Approximate values from a learned model for materials that may not exist (not calculations)

Calculations on Cu6HfO8 [Fm-3m, No. 225] (at T = 300 K) with ML-r²SCAN yield a percent of heat-carrying phonon scattering due to four-phonon processes of 6. Calculations on PON [I212121] (at 300 K) with ML-r²SCAN yield a percent of heat-carrying phonon scattering due to four-phonon processes of 8. Calculations on KYGeCl6 [Cmcm, No. 63] (at T = 300 K) with ML-r2SCAN+rVV10 yield a percent of heat-carrying phonon scattering due to four-phonon processes of 21. With ML-r2SCAN+rVV10, we obtain for KAuO [I4/mmm] (at 300 K) a percent of heat-carrying phonon scattering due to four-phonon processes of 9. With ML-r²SCAN, we obtain for Cu4MoW3N8 [P2/c, No. 13] (at T = 300 K) a percent of heat-carrying phonon scattering due to four-phonon processes of 16. With ML-r2SCAN+rVV10, we obtain for Sr2Hf2Mn3Te2S7 [P-1] (at 300 K) a percent of heat-carrying phonon scattering due to four-phonon processes of 11. Calculations on InCrO4(OH) [P21/c] (at 300 K) with ML-r²SCAN yield a percent of heat-carrying phonon scattering due to four-phonon processes of 19. With ML-r²SCAN, we obtain for Zn(PO3)2 [P21, No. 4] (at T = 300 K) a percent of heat-carrying phonon scattering due to four-phonon processes of 29. Calculations on BaAlSnH [P3m1] (at 300 K) with ML-r²SCAN yield a percent of heat-carrying phonon scattering due to four-phonon processes of 10. Calculations on Mg9SiB60 [P1] (at 300 K) with ML-r²SCAN yield a percent of heat-carrying phonon scattering due to four-phonon processes of 9. Calculations on P3Si [P6122, No. 178] (at T = 300 K) with ML-r²SCAN yield a percent of heat-carrying phonon scattering due to four-phonon processes of 4.5. With ML-r2SCAN+U, we obtain for Ba2Lu2Pt4O11 [Cmmm, No. 65] (at T = 300 K) a percent of heat-carrying phonon scattering due to four-phonon processes of 8. With ML-r²SCAN, we obtain for Dy2HfO5 [P-1, No. 2] (at T = 300 K) a percent of heat-carrying phonon scattering due to four-phonon processes of 5.5. Calculations on SrLa2CoS5 [I4/mcm, No. 140] (at T = 300 K) with ML-r²SCAN yield a percent of heat-carrying phonon scattering due to four-phonon processes of 11. Calculations on Ga3AsS3 [Cm, No. 8] (at T = 300 K) with ML-r2SCAN+rVV10 yield a percent of heat-carrying phonon scattering due to four-phonon processes of 14. Calculations on InGeTe3 [R-3] (at 300 K) with ML-r2SCAN+rVV10 yield a percent of heat-carrying phonon scattering due to four-phonon processes of 7. Calculations on CrO(OBr) [P42/m, No. 84] (at T = 300 K) with ML-r2SCAN+U yield a percent of heat-carrying phonon scattering due to four-phonon processes of 16. With ML-r²SCAN, we obtain for NaLiLaHoSe4 [R-3m] (at 300 K) a percent of heat-carrying phonon scattering due to four-phonon processes of 14. With ML-r²SCAN, we obtain for TaRuAs [F-43m, No. 216] (at T = 300 K) a percent of heat-carrying phonon scattering due to four-phonon processes of 2.9. With ML-r²SCAN, we obtain for BaAl2Ti2Te8 [P21] (at 300 K) a percent of heat-carrying phonon scattering due to four-phonon processes of 11. With ML-r2SCAN+rVV10, we obtain for Ba3MgThSe6 [R-3c, No. 167] (at T = 300 K) a percent of heat-carrying phonon scattering due to four-phonon processes of 5.6. With ML-r2SCAN+U, we obtain for Eu5V2O12 [C2, No. 5] (at T = 300 K) a percent of heat-carrying phonon scattering due to four-phonon processes of 5.0. Calculations on GeLiCdCsSe4 [I-4, No. 82] (at T = 300 K) with ML-r²SCAN yield a percent of heat-carrying phonon scattering due to four-phonon processes of 14. With ML-r²SCAN, we obtain for NdSe2 [P21/c, No. 14] (at T = 300 K) a percent of heat-carrying phonon scattering due to four-phonon processes of 6.